* BaIn<sub>2</sub>AsN<sub>2</sub> (P-1): ML-DFT (r2SCAN) transverse sound speed 2.02 km/s
* Sr<sub>3</sub>CaV<sub>2</sub>O<sub>9</sub> (P2): ML-DFT (r2SCAN) transverse sound speed 3.18 km/s
* TiMn<sub>6</sub>Ge<sub>6</sub> (P6/mmm): ML-DFT (r2SCAN) transverse sound speed 3.69 km/s
* SrNiPt<sub>2</sub>Ga<sub>4</sub> (Amm2): ML-DFT (r2SCAN) transverse sound speed 1.94 km/s